ML-DFT-r2SCAN gives CsGaMo$_{2}$O$_{8}$ [No. 164] a static permittivity of 6.8.
ML-r²SCAN+U and HSE06 predicts that FeAlF$_{6}$ [No. 148] has a static permittivity of 6.28.
ML-r²SCAN+U and PBEsol+U gives Nb$_{2}$MoO$_{6}$ [No. 13] a static permittivity of 30.2.
ML-DFT-r2SCAN gives Ba2BiScO6 [Fm-3m] a static permittivity of 26.2.
ML-r²SCAN+U and HSE06 gives Ba7Sr7Ni8W9O49 [Pc] a static permittivity of 22.3.
ML-DFT-r2SCAN predicts that La$_{2}$Zn$_{2}$O$_{5}$ [No. 9] has a static permittivity of 25.5.
ML-B3LYP gives Ga4Sn9Ir2Se3N6 [R-3] a static permittivity of 19.8.
ML-r²SCAN and HSE06 predicts that K3AlV2Cd4O12 [I-42m] has a static permittivity of 8.9.
ML-r²SCAN+U and HSE06 predicts that Lu$_{3}$Sc$_{2}$BiO$_{9}$ [No. 2] has a static permittivity of 24.9.
ML-r²SCAN and HSE06 gives BaCuSb$_{2}$O$_{7}$ [No. 14] a static permittivity of 10.8.
ML-r²SCAN and HSE06 predicts that K$_{4}$RuO$_{4}$ [No. 12] has a static permittivity of 7.8.
ML-DFT-HSE06 predicts that SrMgBSe$_{3}$ [No. 176] has a static permittivity of 10.9.
ML-DFT-r2SCAN gives Li$_{3}$S$_{2}$ [No. 148] a static permittivity of 9.2.
ML-DFT-r2SCAN predicts that SiGeAs$_{2}$O$_{7}$ [No. 5] has a static permittivity of 8.4.
ML-r²SCAN and HSE06 gives SrPdF$_{6}$ [No. 2] a static permittivity of 8.0.
ML-r²SCAN and r²SCAN+rVV10 predicts that Mo3Se4S2 [P-6m2] has a static permittivity of 12.3.
ML-DFT-r2SCAN predicts that Ac$_{3}$SbO$_{3}$ [No. 12] has a static permittivity of 25.6.
ML-DFT-HSE06 predicts that YCuGeSe$_{3}$ [No. 176] has a static permittivity of 24.8.
ML-r²SCAN+U, with HSE06's ε∞ predicts that NiPO₃ [#1] has a static permittivity of 6.9.
ML-DFT-r2SCAN predicts that K$_{2}$U$_{3}$O$_{8}$(IO$_{3}$)$_{4}$ [No. 4] has a static permittivity of 10.7.
ML-r²SCAN and r²SCAN+rVV10 gives C20H12N2O8 [P-1] a static permittivity of 4.50.
ML-r²SCANh predicts that InBiO$_{3}$ [No. 148] has a static permittivity of 16.4.
ML-r²SCAN+U, with HSE06's ε∞ predicts that NiSO$_{4}$ [No. 21] has a static permittivity of 5.85.
ML-r²SCAN+U+rVV10 and HSE06 gives Sr$_{2}$Mn$_{4}$V$_{12}$WO$_{21}$ [No. 14] a static permittivity of 16.4.